{"compound": "ML Bi₂Se₃/PdTe₂", "method": "ML-r²SCAN+rVV10", "Wad (unrelaxed) [J/m²]": 0.30}